Neural-network predictions (not calculations):

When HfO2 with an Os3Sr overlayer is calculated with ML-r2SCAN meta-GGA (remark: a learned potential made the glass), the work of adhesion Wad for rigid separation is 2.26 J/m².

We ran ML-r2SCAN meta-GGA on Au3Zr on amorphous HfSiO4 (remark: a learned potential made the glass) and found that its work of adhesion Wad for rigid separation is 1.05 J/m².

We ran ML-r2SCAN meta-GGA on Al2O3 with an AlCu overlayer, with 7 O/nm² at the interface (remark: a learned potential made the glass) and found that its work of adhesion Wad for rigid separation is 3.40 J/m².

When Al2O3 with a RuNb overlayer is calculated with ML-r2SCAN meta-GGA (remark: a learned potential made the glass), the work of adhesion Wad for rigid separation is 2.45 J/m².